C3H9ClN4O7 (#2); ML-r2SCAN+rVV10 shifted to the HSE06 gap; predicted onset above band gap: 0.051 eV
SrZrIrO6 (#149); ML-r2SCAN shifted to the HSE06 gap; predicted onset above band gap: 0.086 eV
Li2GaAlO4 (C2/m); ML-r2SCAN+U shifted to the HSE06 gap; predicted onset above band gap: 0.177 eV
Li15H15FN4O4 (#2); ML-r2SCAN+rVV10 shifted to the HSE06 gap; predicted onset above band gap: 0.196 eV
TaCrTeO5F2 (#14); ML-r2SCAN shifted to the HSE06 gap; predicted onset above band gap: 0.167 eV
CaZrF6 (Fm-3m); ML-r2SCAN shifted to the HSE06 gap; predicted onset above band gap: 0.187 eV
RbPdPS4 (#136); ML-r2SCAN+rVV10 shifted to the HSE06 gap; predicted onset above band gap: 0.533 eV
Nb3SIBr6 (I4/mcm); ML-r2SCAN+rVV10 shifted to the HSE06 gap; predicted onset above band gap: 0.031 eV
Sc2MoO6 (#136); ML-r2SCAN shifted to the HSE06 gap; predicted onset above band gap: 0.402 eV
BaSr2ZnSe4 (#63); ML-r2SCAN+rVV10 shifted to the HSE06 gap; predicted onset above band gap: 0.409 eV
Rb3CeSb2Te6 (#12); ML-r2SCAN shifted to the HSE06 gap with spin–orbit coupling; predicted onset above band gap: 0.298 eV
Ba3CaMgGeO7 (P21212); ML-r2SCAN shifted to the HSE06 gap; predicted onset above band gap: 0.331 eV
BeCdSi2Sb4 (#82); ML-r2SCAN shifted to the HSE06 gap; predicted onset above band gap: 0.410 eV
TlMgSbS3 (#11); ML-r2SCAN+rVV10 shifted to the HSE06 gap; predicted onset above band gap: 0.319 eV
Rb2CuZnF6 (#139); ML-r2SCAN shifted to the HSE06 gap; predicted onset above band gap: 0.139 eV
BONH2 (#33); ML-r2SCAN shifted to the HSE06 gap; predicted onset above band gap: 0.593 eV